Surrogate-model predictions

compound & system & method & result \\
\hline
GaSb & diffusion of interstitial vanadium, 3+ charge state & ML-predicted HSE & migration barrier 1.33 eV \\
4H-SiC & nearest-neighbor pair of a Ni interstitial and a Be atom occupying a Si site & ML-estimated HSE06 & neutral binding energy 3.19 eV \\